Machine-learning estimates, not calculations

{"formula": "Cmcm Zr3AlN(001) on I-42d AgAlS2(101)", "xc": "ML-estimated r²SCAN+rVV10", "remark": "this method failed a lab check: work of separation", "work of separation [J/m²]": 2.2}
{"formula": "tetragonal Pd₄Se(100) grown on orthorhombic Sc₂Se₃(001)", "xc": "ML-estimated r²SCAN+rVV10", "remark": "this method failed a lab check: work of separation", "work of separation [J/m²]": 1.7}
{"formula": "I41/amd Mo2N(101) on P4/mbm KAlF4(102)", "xc": "ML-estimated r²SCAN+rVV10", "remark": "this method failed a lab check: work of separation", "work of separation [J/m²]": 0.6}
{"formula": "α-MoB(001) grown on bcc Cr(100)", "xc": "ML-estimated r²SCAN+rVV10", "work of separation [J/m²]": 4.2}
{"formula": "hexagonal Pt₂Ge(101̄0) grown on fcc Cu(111)", "xc": "ML-estimated r²SCAN+rVV10", "work of separation [J/m²]": 3.2}
{"formula": "rhombohedral PdCoO₂(0001) grown on hexagonal K₃P(101̄0)", "xc": "ML-estimated r²SCAN+rVV10", "remark": "this method failed a lab check: work of separation", "work of separation [J/m²]": 2}
{"formula": "hexagonal Ti(0001) grown on hexagonal Ti₂GaC(0001)", "xc": "ML-estimated r²SCAN+rVV10", "work of separation [J/m²]": 4.4}
{"formula": "P4/mmm NbRu(101) on C2/m TaAs2(10-1)", "xc": "ML-estimated r²SCAN+rVV10", "work of separation [J/m²]": 2.6}
{"formula": "Im-3m Li(111) on Pm-3m TbZn(111)", "xc": "ML-estimated r²SCAN+rVV10", "work of separation [J/m²]": 1.7}
{"formula": "Cmc21 WP2(010) on P6/mmm YCo5(10-10)", "xc": "ML-estimated r²SCAN+rVV10", "work of separation [J/m²]": 3.6}
{"formula": "hexagonal Tm(0001) grown on cubic InSb(110)", "xc": "ML-estimated r²SCAN+rVV10", "remark": "this method failed a lab check: work of separation", "work of separation [J/m²]": 2.1}
{"formula": "cubic NiAl(110) grown on rhombohedral KHoS₂(0001)", "xc": "ML-estimated r²SCAN+rVV10", "remark": "this method failed a lab check: work of separation", "work of separation [J/m²]": 0.3}